Surrogate-model predictions

Compound & Symmetry & System & Theory & Result \\
\hline
w-AlN & - & manganese in place of one aluminum atom next to substitutional titanium on the aluminum sublattice & ML-HSE06 & fixed-charge binding energy for Mn_Al(0) + Ti_Al(+1) → Mn_Al–Ti_Al(+1) 0.17 eV \\
α-quartz SiO2 & P3221 & Si vacancy next to interstitial C & surrogate HSE06 & neutral complex dissociation energy 6.48 eV \\